Estimates, from a fitted model

ML-estimated total thermal conductivity [W/m·K]
Mg₃Sb₁.₇Bi₀.₃ is 1.35
K3AgTe2 is 1.09
SrSc₂Se₄ is 1.85
Na₂YLuF₈ is 3.42
Ge₀.₈₃Mg₂Si₀.₁₇ is 3.97
MnSbSe₃ is 1.47
Cd0.6Sr0.4F2 (Fm-3m) is 2.00
Ca₁.₀₀₈Mg₀.₉₈₄Fe₀.₀₀₁₅Al₀.₀₀₃₅Mn₀.₀₀₃C₂O₆ is 5.8
LuCo₁₀W₂ is 11.9
Ba4Fe2N4O is 2.05
Nd₃Al₅O₁₂ is 8.3
FSn₂ is 24.4
CdSiTe3 is 0.74
Ho₂MoAs₄ is 4.79
Zn₂PbO₄ is 4.27
P₃Ru is 22.5
Ti₅H₄O₁₂ is 3.97
KYO₂ is 6.6
AsSe₄ is 1.18
Li3Se2 is 2.59
La₄Ti₁₀Sn₃O₂₉ is 1.40
KTb₂Ag₃Se₅ is 0.69
Cs₁.₇K₀.₃AgBiBr₆ is 0.319
Tl₂ZnSiS₆ is 0.68